# Learned estimates of DFT results for possibly hypothetical materials (not first-principles results)

When tetragonal NaHoF4 (I4_1/a, tetragonal) is calculated with ML-DFT-r2SCAN, the static dielectric constant κ is 9.2.
When cubic antiperovskite Sr3AsN is calculated with ML-r²SCAN and r²SCAN+rVV10, the static dielectric constant κ is 48.8.
When Ba2Zr3IrO12 (P21) is calculated with ML-r²SCAN and HSE06, the static dielectric constant κ is 23.2.
When Li3RhF6 (C2/m) is calculated with ML-DFT-r2SCAN, the static dielectric constant κ is 6.9.
When tetragonal FeVF5 (P4_2/mnm, tetragonal) is calculated with ML-r²SCAN+U and HSE06, the static dielectric constant κ is 6.48.
We ran ML-r²SCAN and r²SCAN+rVV10 on In3AsTeSe2 (Cm) and found that its static dielectric constant κ is 12.7.
When monoclinic Na2S2O8 (P2_1/c, monoclinic) is calculated with ML-DFT-r2SCAN, the static dielectric constant κ is 5.22.
We ran ML-DFT-r2SCAN on Ni2GeSe4 (Pnma) and found that its static dielectric constant κ is 15.3.
We ran ML-DFT-r2SCAN on KBa2IO6 (Fm-3m) and found that its static dielectric constant κ is 14.7.
We ran ML-DFT-r2SCAN on orthorhombic InTlO3 (Pnma, orthorhombic) and found that its static dielectric constant κ is 24.6.
We ran ML-DFT-r2SCAN on Mg2Ga3IrO8 (R-3m) and found that its static dielectric constant κ is 9.6.
When triclinic Sr5Zn2In4GaTe2As9 (P-1, triclinic) is calculated with ML-r²SCAN and r²SCAN+rVV10, the static dielectric constant κ is 18.8.
We ran ML-r²SCAN, with HSE06's ε∞ on monoclinic MnBiO4 (P2/c, monoclinic) and found that its static dielectric constant κ is 30.9.
We ran ML-DFT-r2SCAN on triclinic C38H38O4 (P-1, triclinic) and found that its static dielectric constant κ is 3.90.
When triclinic Sm14CrCu3Ni7O34 (P1, triclinic) is calculated with ML-r²SCAN and HSE06, the static dielectric constant κ is 18.6.
When MgHg4Te5 (Aem2) is calculated with ML-r²SCAN and r²SCAN+rVV10, the static dielectric constant κ is 18.5.
We ran ML-r²SCAN and r²SCAN+rVV10 on tetragonal Mg4Sb2O (I4/mmm, tetragonal) and found that its static dielectric constant κ is 30.0.
We ran ML-DFT-r2SCAN on rhombohedral Mg2Ag3PdAuC4O16 (R-3, rhombohedral) and found that its static dielectric constant κ is 11.0.
We ran ML-r²SCAN and r²SCAN+rVV10 on triclinic C10H9ClN2O6 (P-1, triclinic) and found that its static dielectric constant κ is 4.46.
When rhombohedral TiSnSe3 (R-3, rhombohedral) is calculated with ML-r²SCANh, the static dielectric constant κ is 69.
When triclinic KFe(HVO3)2 (P-1, triclinic) is calculated with ML-r²SCAN+U and HSE06, the static dielectric constant κ is 9.4.
When CsNa3Li12Si4O16 (Cmcm) is calculated with ML-DFT-r2SCAN, the static dielectric constant κ is 8.2.
When triclinic Zn3Ge2B10O20 (P-1, triclinic) is calculated with ML-r²SCANh, the static dielectric constant κ is 6.10.
We ran ML-r²SCAN+U and HSE06 on orthorhombic Sr4Mn6Pb2O15 (Pnma, orthorhombic) and found that its static dielectric constant κ is 23.0.
When Bi2Ga8O15 (Immm) is calculated with ML-DFT-r2SCAN, the static dielectric constant κ is 29.9.
We ran ML-r²SCAN+U and HSE06 on monoclinic Cs4K2Fe2O5 (C2/m, monoclinic) and found that its static dielectric constant κ is 10.8.
We ran ML-DFT-r2SCAN on monoclinic RbGaPo2 (C2/c, monoclinic) and found that its static dielectric constant κ is 10.6.
We ran ML-r²SCAN+U and HSE06 on NiSeO4 (P21/c) and found that its static dielectric constant κ is 7.0.
We ran ML-r²SCAN and r²SCAN+rVV10 on Sb3AsO6 (R-3m) and found that its static dielectric constant κ is 10.1.
When monoclinic Sr13Li12AgSb9As4 (C2/c, monoclinic) is calculated with ML-DFT-r2SCAN, the static dielectric constant κ is 18.1.
We ran ML-r²SCAN+U and HSE06 on monoclinic Bi2InCrO6 (P2_1/c, monoclinic) and found that its static dielectric constant κ is 62.3.
When P3C2NO3F18 (R3) is calculated with ML-r²SCAN and r²SCAN+rVV10, the static dielectric constant κ is 3.62.